These calculated values have been blurred a little, so none is exact

According to approximate HSE, interstitial tungsten (W(i)) diffusion in LiTaO3 (space group R3c, #161) (rhombohedral, q = +6) (remark: In r2SCAN a form with the displaced host atom further from the guest, or the host further rearranged, lies up to 0.2 eV below the lowest compact form; In r2SCAN the search met a form with two or more host atoms on other elements' sites, 3.4 eV under the path's top; The lowest form's or the saddle's largest moves, in the smaller cell and then in HSE06, add up to over 0.8 Å, so HSE06's value is less sure) has a migration barrier in all three dimensions of 4.7 eV.
At the approximate HSE level, F on O's site next to a vacancy of Be in wurtzite BeO (space group P63mc) shows a (+/0) thermodynamic transition level above the valence band edge of 0.95 eV.
At the approximate HSE level, Y on Ti's site next to interstitial H in anatase TiO2 (space group I41/amd) shows an E_bind (neutral defects, > 0 is attractive) of 3.36 eV.
According to approximate HSE, a vacancy of As next to a vacancy of Ga in zinc-blende GaAs (space group F-43m) (remark: v_As can rearrange into a lower defect; v_Ga can rearrange into a lower defect) has an E_bind (neutral defects, > 0 is attractive) of 2.45 eV.